GaPd2Mg4 (space group R-3m)
functional: ML-r²SCAN
cell volume per atom: 18.2 Å3/atom

C8H23Cl2N3V (space group Cc)
functional: ML-r²SCAN+rVV10
cell volume per atom: 9.04 Å3/atom

Mn3Mg17O20 (space group I4/m)
functional: ML-HSE06
cell volume per atom: 9.46 Å3/atom

Y4Ni9SnSb5P (space group Cmmm)
functional: ML-r²SCAN
cell volume per atom: 17.7 Å3/atom

B9H14N4O (space group Pnc2)
functional: ML-r²SCAN+rVV10
cell volume per atom: 8.22 Å3/atom

ZnPd4Mg2Sr (space group R-3m)
functional: ML-r²SCAN
cell volume per atom: 18.7 Å3/atom

BiCr3C (space group Cmcm)
functional: ML-r²SCAN
cell volume per atom: 15.1 Å3/atom

Au2Bi5Ni5 (space group Pccm)
functional: ML-r²SCAN
cell volume per atom: 19.6 Å3/atom

Si16H19OP (space group Pc)
functional: ML-r²SCAN+rVV10
cell volume per atom: 15.1 Å3/atom

MnSnB2O6 (space group R-3)
functional: ML-r²SCAN
cell volume per atom: 10.07 Å3/atom

CrN2 (space group Pnnm)
functional: ML-r²SCAN
cell volume per atom: 7.95 Å3/atom

ordered Y2Mg0.25Cd0.75Se4 (space group P-4m2)
functional: ML-r²SCAN+rVV10
cell volume per atom: 27.4 Å3/atom